# ML estimates for known or invented materials

[ML-DFT-r2SCAN] WP2/GaN(10-10) Schottky contact: specific interfacial energy = 1.89 J/m2
[ML-DFT-r2SCAN] BaCu(SiO3)F2 [P1], at 300 K: kL (no isotope scattering) = 1.78 W/m·K
[ML-DFT-r2SCAN] NiP5 [P2_1/m]: plasma frequency ωp = 3.00 eV
[ML-r²SCAN+rVV10 and HSE06] Y4Te2SeS4 [P3m1]: static dielectric constant κ = 14.5
[ML-DFT-r2SCAN] LiCa4GaAs4 [P2_1]: K0 = 47.4 GPa
[ML-DFT-r2SCAN] BaMgAl [Pnma]: bulk resistivity at room temperature = 98 μΩ·cm
[an ML model of the study of a defect (r²SCAN, against HSE06's band edges, with one trapped carrier's self-interaction removed)] Sr2Sc2O5 [C2/m], H_i center (remark: further charges may be stable): mid-gap defect formation energy in the most favourable chemical-potential limit = 0.76 eV
[ML-r²SCAN+rVV10] Ru(0001)–Li2SiO3(100) interface (remark: this method failed a lab check): work of separation = 0.61 J/m2